Estimates from a network trained on simulations for real and hypothetical materials (not simulated directly).

TlSr<sub>2</sub>O<sub>3</sub>Br in P4/nmm
functional: ML-r²SCAN
CBM effective mass: 0.35 m0

BaMg<sub>2</sub>As<sub>2</sub> in P-3m1
functional: ML-r2SCAN+rVV10
CBM effective mass: 0.40 m0

O<sub>10</sub>H<sub>8</sub>N<sub>2</sub>S in P-1
functional: ML-r2SCAN+rVV10
CBM effective mass: 17.6 m0

Li3Ta7O19 in P63/m
functional: ML-r²SCAN
CBM effective mass: 1.01 m0

Sr<sub>2</sub>Ge<sub>2</sub>S<sub>5</sub> in P2<sub>1</sub>/c
functional: ML-r2SCAN, without spin-orbit coupling, over all directions
CBM effective mass: 0.80 m0

Ca<sub>2</sub>GeI<sub>6</sub> in P-31m
functional: ML-r2SCAN+rVV10
CBM effective mass: 0.93 m0

Tb<sub>4</sub>Ga<sub>2</sub>O<sub>9</sub> in P2<sub>1</sub>/c
functional: ML-r²SCAN
CBM effective mass: 0.47 m0

C<sub>24</sub>H<sub>31</sub>BN<sub>9</sub>Tl in R3m
functional: ML-r2SCAN+rVV10
CBM effective mass: 5.0 m0

Tl<sub>5</sub>H<sub>7</sub> in P-1
functional: ML-r²SCAN
CBM effective mass: 0.38 m0

Cs<sub>2</sub>La<sub>6</sub>SnTe<sub>7</sub>N<sub>4</sub> in P222
functional: ML-r2SCAN+rVV10
CBM effective mass: 0.84 m0

Cs<sub>2</sub>Mg<sub>3</sub>Sn<sub>2</sub>S<sub>8</sub> in Aea2
functional: ML-r2SCAN+rVV10
CBM effective mass: 0.52 m0

Li<sub>7</sub>NbFe<sub>2</sub>O<sub>9</sub> in P-43n
functional: ML-r²SCAN
CBM effective mass: 17.2 m0